A fitted model's guesses for materials that may not exist (not first-principles results):

With ML-r²SCAN+rVV10, we obtain for the (001) surface of SiO2 [P42/nmc] an E_vac − E_VBM of 8.64 eV. Calculations on the (21-31) surface plane of Sc3O3N [P6_3/m] with ML-r²SCAN yield an E_vac − E_VBM of 4.82 eV. With ML-r²SCAN+rVV10, we obtain for the (0 1 0) surface plane of Ba7SrIn4P4N16 [Cc] an E_vac − E_VBM of 2.57 eV. Calculations on the (0 1 0) surface plane of Hg2MgTe3 [Cc] with ML-r²SCAN+rVV10 yield an E_vac − E_VBM of 5.50 eV. Calculations on the (3 3 1) surface plane of FeBeSi [Fdd2] with ML-r²SCAN+rVV10 yield an E_vac − E_VBM of 4.71 eV. Calculations on the (0 2 1) surface plane of Na2ZnSe2 [Ibam] with ML-r²SCAN+rVV10 yield an E_vac − E_VBM of 4.70 eV. Calculations on the (1 1 1) surface plane of bismuth(III) azide [P-1] with ML-r²SCAN yield an E_vac − E_VBM of 7.05 eV. With ML-r²SCAN, we obtain for the (0 0 1) surface plane of caesium ozonide [P2_1] an E_vac − E_VBM of 4.57 eV. Calculations on the (1 1 0) surface plane of Sn5SeTe4 [I4mm] with ML-r²SCAN+rVV10 yield an E_vac − E_VBM of 4.41 eV. With ML-r²SCAN+rVV10, we obtain for the (0 0 1) surface plane of Tl4Sr3I10 [I4/mmm] an E_vac − E_VBM of 6.20 eV. With ML-r²SCAN, we obtain for the (1 0 0) surface plane of Ag2SiS3 [Cmc2_1] an E_vac − E_VBM of 5.94 eV. With ML-r²SCAN, we obtain for the (0 1 0) surface plane of SrPTe3 [P2_1/c] an E_vac − E_VBM of 5.34 eV. Calculations on the (0 1 0) surface plane of K3AlTe3 [P2_1/c] with ML-r²SCAN+rVV10 yield an E_vac − E_VBM of 3.91 eV. Calculations on the (01-12) surface plane of PbSi2N4 [R-3] with ML-r²SCAN yield an E_vac − E_VBM of 5.37 eV. With ML-r²SCAN+rVV10, we obtain for the (10-14) surface plane of RbAsSe2 [R-3m] an E_vac − E_VBM of 4.29 eV. Calculations on the (5 1 0) surface plane of NiPu2O8 [C2/m] with ML-r²SCAN yield an E_vac − E_VBM of 7.37 eV. With ML-r²SCAN+rVV10, we obtain for the (1 0 0) surface plane of PbSn2PoSe2 [Pnma] an E_vac − E_VBM of 4.49 eV. Calculations on the (0 1 3) surface plane of Ra2TeO5 [Pnma] with ML-r²SCAN+rVV10 yield an E_vac − E_VBM of 4.68 eV. Calculations on the (0001) surface plane of Co2InSnO6 [R3] with ML-r²SCAN+U yield an E_vac − E_VBM of 5.53 eV. With ML-r²SCAN, we obtain for the (1 0 0) surface plane of PNbO2N2 [P2_1] an E_vac − E_VBM of 7.45 eV. With ML-r²SCAN+rVV10, we obtain for the (001) surface of CeMg5Zr10H2O28 [P21/c] an E_vac − E_VBM of 6.67 eV. With ML-r²SCAN+rVV10, we obtain for the (1 1 0) surface plane of Er3AlS6 [Cmc2_1] (remark: 4f levels left out) an E_vac − E_VBM of 5.84 eV. Calculations on the (0001) surface plane of zinc zirconate [R-3] with ML-r²SCAN yield an E_vac − E_VBM of 6.78 eV. Calculations on the (111) surface of KSb3O8 [P21/c] with ML-r²SCAN yield an E_vac − E_VBM of 6.55 eV.